Q: What does ML-r2SCAN+rVV10 with HSE06 band edges give for Fddd scandium(III) sulfide (001) with a P4/nmm HfSiS(001) overlayer (remark: this method failed a lab check)?
A: The Schottky barrier to the conduction band is 0.82 eV.

Task: estimate the ML-r2SCAN+rVV10 with HSE06 band edges result for C2/m gallium oxide (100) with a Pm-3m YPd3(110) overlayer (remark: this method failed a lab check).
Answer: Schottky barrier to the conduction band 0.17 eV

Q: What does ML-r2SCAN+rVV10 with HSE06 band edges give for Pm-3m potassium magnesium fluoride (100) with a Fm-3m yttrium dodecaboride (111) overlayer (remark: this method failed a lab check)?
A: The Schottky barrier to the conduction band is 4.36 eV.

Q: What does ML-r2SCAN+rVV10 with HSE06 band edges give for P-3m1 BaMg2Sb2(0001) with a P-3m1 silver subfluoride (10-10) overlayer (remark: this method failed a lab check)?
A: The Schottky barrier to the conduction band is 1.02 eV.

Q: What does ML-r2SCAN+rVV10 with HSE06 band edges give for Fd-3m germanium(110) with a P-62m tantalum nitride (10-11) overlayer (remark: this method failed a lab check)?
A: The Schottky barrier to the conduction band is 0.58 eV.

Task: estimate the ML-r2SCAN+rVV10 with HSE06 band edges result for R-3c Ti2O3(0001) on I-43m Ca4Al6O13(100) (remark: this method failed a lab check).
Answer: Schottky barrier to the conduction band 0.79 eV

Task: estimate the ML-r2SCAN+rVV10 with HSE06 band edges result for Pbcn W2C(010) on P3121 Te(10-10) (remark: this method failed a lab check).
Answer: Schottky barrier to the conduction band 0.34 eV

Q: What does ML-r2SCAN+rVV10 with HSE06 band edges give for P-62m calcium monophosphide (10-10) with a Pm-3m ZrIr3(100) overlayer (remark: this method failed a lab check)?
A: The Schottky barrier to the conduction band is 0.37 eV.

Task: estimate the ML-r2SCAN+rVV10 with HSE06 band edges result for R-3m RbErS2(10-14) with a P-6m2 molybdenum monocarbide (11-20) overlayer (remark: this method failed a lab check; 4f levels left out).
Answer: Schottky barrier to the conduction band 0.85 eV

Q: What does ML-r2SCAN+rVV10 with HSE06 band edges give for P-3m1 Ge2As2Te5(0001) with a Pm-3m TiRe(110) overlayer (remark: this method failed a lab check)?
A: The Schottky barrier to the conduction band is 0.03 eV.

Q: What does ML-r2SCAN+rVV10 with HSE06 band edges give for I-42d copper gallium sulfide (101) with an I4_1/amd yttrium disilicide (101) overlayer (remark: this method failed a lab check)?
A: The Schottky barrier to the conduction band is 1.04 eV.

Q: What does ML-r2SCAN+rVV10 with HSE06 band edges give for Im-3m Fe(110) on P-3m1 CaMg2As2(0001) (remark: this method failed a lab check)?
A: The Schottky barrier to the conduction band is 0.56 eV.

Task: estimate the ML-r2SCAN+rVV10 with HSE06 band edges result for P-31c Ti3O(10-10) on R-3m YOF(0001) (remark: this method failed a lab check).
Answer: Schottky barrier to the conduction band 1.49 eV

Q: What does ML-r2SCAN+rVV10 with HSE06 band edges give for Pnma NiSi(001) on Pnma YCuS2(100) (remark: this method failed a lab check)?
A: The Schottky barrier to the conduction band is 0.98 eV.

Task: estimate the ML-r2SCAN+rVV10 with HSE06 band edges result for P6_3cm yttrium indium oxide (10-10) with an I4/mmm diplatinum silicide (100) overlayer (remark: this method failed a lab check).
Answer: Schottky barrier to the conduction band 0.81 eV

Task: estimate the ML-r2SCAN+rVV10 with HSE06 band edges result for P-3m1 SrMg2Sb2(10-11) with a Pm-3m HoHg(110) overlayer (remark: this method failed a lab check; 4f levels left out).
Answer: Schottky barrier to the conduction band 0.37 eV

Task: estimate the ML-r2SCAN+rVV10 with HSE06 band edges result for Pm-3n W(110) on P63/mmc Zr2N2S(0001) (remark: this method failed a lab check).
Answer: Schottky barrier to the conduction band -0.08 eV

Task: estimate the ML-r2SCAN+rVV10 with HSE06 band edges result for Pnma calcium scandate (001) with a Fm-3m LaMg3(110) overlayer (remark: this method failed a lab check).
Answer: Schottky barrier to the conduction band 0.90 eV

Task: estimate the ML-r2SCAN+rVV10 with HSE06 band edges result for Pnnm Pd2B(110) on Pnma Sr3SiO(100) (remark: this method failed a lab check).
Answer: Schottky barrier to the conduction band 0.78 eV

Q: What does ML-r2SCAN+rVV10 with HSE06 band edges give for Ibam silicon disulfide (010) with a P4/mmm BaNb4O6(001) overlayer (remark: this method failed a lab check)?
A: The Schottky barrier to the conduction band is 0.43 eV.

Task: estimate the ML-r2SCAN+rVV10 with HSE06 band edges result for C2/c LSO(20-1) with a Fm-3m copper(111) overlayer (remark: this method failed a lab check).
Answer: Schottky barrier to the conduction band 2.62 eV

Task: estimate the ML-r2SCAN+rVV10 with HSE06 band edges result for P3_221 silica(10-10) with a Pnnm Zr2Se(010) overlayer (remark: this method failed a lab check).
Answer: Schottky barrier to the conduction band 2.74 eV

Task: estimate the ML-r2SCAN+rVV10 with HSE06 band edges result for Fm-3m strontium sulfide (100) with an I4/mmm TaNi2(110) overlayer, lattice match 2 (remark: this method failed a lab check).
Answer: Schottky barrier to the conduction band 0.59 eV

Q: What does ML-r2SCAN+rVV10 with HSE06 band edges give for Fddd TiSi2(010) on P42/m La2Pd2O5(110) (remark: this method failed a lab check)?
A: The Schottky barrier to the conduction band is 0.75 eV.

Task: estimate the ML-r2SCAN+rVV10 with HSE06 band edges result for P6_3/mmc InGaO3(10-12) with a Fm-3m nickel(111) overlayer (remark: this method failed a lab check).
Answer: Schottky barrier to the conduction band 0.14 eV

Task: estimate the ML-r2SCAN+rVV10 with HSE06 band edges result for Cmcm ZrSi2(010) on P43212 SiO2(001) (remark: this method failed a lab check).
Answer: Schottky barrier to the conduction band 3.05 eV

Q: What does ML-r2SCAN+rVV10 with HSE06 band edges give for P2_1/c lanthanum oxyorthosilicate (100) with a P-6m2 molybdenum phosphide (10-10) overlayer (remark: this method failed a lab check)?
A: The Schottky barrier to the conduction band is 3.46 eV.

Task: estimate the ML-r2SCAN+rVV10 with HSE06 band edges result for F-43m cadmium selenide (110) with a Fm-3m zirconium dodecaboride (100) overlayer (remark: this method failed a lab check).
Answer: Schottky barrier to the conduction band -0.14 eV

Q: What does ML-r2SCAN+rVV10 with HSE06 band edges give for Pm-3m Ca3PN(100) with a Fm-3m nickel(100) overlayer (remark: this method failed a lab check)?
A: The Schottky barrier to the conduction band is 1.29 eV.

Task: estimate the ML-r2SCAN+rVV10 with HSE06 band edges result for Fm-3m magnesium oxide (100) with an I4/mmm titanium hydride (112) overlayer, lattice match 2 (remark: this method failed a lab check).
Answer: Schottky barrier to the conduction band 2.38 eV

Task: estimate the ML-r2SCAN+rVV10 with HSE06 band edges result for I-42m silver zinc tin sulfide (103) with an I4/mmm indium(101) overlayer (remark: this method failed a lab check).
Answer: Schottky barrier to the conduction band 0.37 eV

Task: estimate the ML-r2SCAN+rVV10 with HSE06 band edges result for R-3m SrSn2As2(0001) on Fm-3m PbSe(111), fit 3 (remark: this method failed a lab check).
Answer: Schottky barrier to the conduction band -0.10 eV